Estimates from a network trained on simulations for materials that may not exist (not calculations)

With ML-r2SCAN meta-GGA, we obtain for BaGa5Sb3 in #193 a max. phonon frequency of 198 cm^-1.
Calculations on Hf8N4Zn in #87 with ML-r2SCAN meta-GGA yield a bulk resistivity times mean free path along the axis where the product is largest of 29.3 ×10⁻¹⁶ Ω m².
Calculations on Ag3Bi3S15Sr6Tl2 in #42 with ML-r2SCAN meta-GGA yield a predicted minimum direct band gap with spin-orbit coupling of 0.75 eV.
With ML-r2SCAN meta-GGA, we obtain for Ba2O9P2Te in #2 an atomization energy per atom with SOC of 5.38 eV/atom.
Calculations on CoGa8Ni in #123 with ML-r2SCAN meta-GGA yield an electronic density of states at the Fermi level N(EF) of 0.360 per eV per atom.
With ML-HSE06 with spin–orbit coupling, we obtain for Al0.6875Ga0.3125As0.75P0.25/Si0.25Ge0.75 on GaAs(001) a predicted bandgap of the second layer of 0.90 eV.
Calculations on NNi4Zn in #15 with ML-r2SCAN+rVV10 yield an interband part of Im ε(ω) at a photon energy of 0.5 eV of 70.
Calculations on Ag4Ca5Pt in #123 with ML-r2SCAN meta-GGA yield an interband part of Im ε(ω) at a photon energy of 0.5 eV of 14.6.